Approximate values from a learned model for real and hypothetical materials (not calculations):

Si–Y–O glass (19.8 at.% Si, 16.2 at.% Y and 64 at.% O); ML-HSE06 (remark: a learned potential made the glass); estimated bandgap with tail states 5.74 eV
ZnTa₃Se₆ (P6₃22, no. 182); ML-r²SCAN; rigidity modulus 40.5 GPa
cubic GaN(110)/LaRhO₃(100) interface; ML-r2SCAN+rVV10 (remark: this method failed a lab check); separation work 2.51 J/m²
Sr₃Cu₃(AsO₄)₄ (C2/c, no. 15); ML-HSE06; high-frequency relative permittivity 3.10
junction between Bi₀.₅La₀.₅GaO₃ and Sr₀.₅Pb₀.₅Hf₀.₇₅Ti₀.₂₅O₃ grown on SrHf₀.₂₅Ti₀.₇₅O₃(001); an ML model of a dielectric-dependent hybrid with spin–orbit coupling (remark: this method failed a lab check); valence band lineup (La₀.₅Bi₀.₅GaO₃ measured from Sr₀.₅Pb₀.₅Hf₀.₇₅Ti₀.₂₅O₃) -0.28 eV
Li₆LaSb₃ (R-3m, no. 166); ML-r²SCAN; estimated energy gap 0.46 eV
amorphous In₂₁.₁Zr₇.₅Zn₅.₆W₃.₄O₆₂.₄; ML-r2SCAN+rVV10 (remark: a learned potential made the glass); energy of formation from the elements -2.23 eV atom⁻¹
Nb₃GaC (110) surface (Pm-3m, no. 221); ML-PBEsol; work function Φ 3.39 eV
Fe₃Ge/Ge(111) stack; ML-r2SCAN with HSE06 band edges (remark: this method failed a lab check); barrier height Φ_Bn 0.56 eV
GaN with an a-Y₀.₇Hf₀.₃ON₀.₄₃ overlayer; ML-r2SCAN with hybrid band edges (remark: a learned potential made the glass; this method failed a lab check); CBO (barrier for electrons) 1.08 eV
Ni₂HfZrS₆ (R3, no. 146); ML-r2SCAN+rVV10; effective mass of holes 1.39 m0
VCu₂SiAu₂Se₆ (P-1, no. 2); ML-r2SCAN+rVV10; lattice contribution to the thermal conductivity at room temperature (directional average, single isotope per element, r2SCAN + BTE) 0.65 W/m·K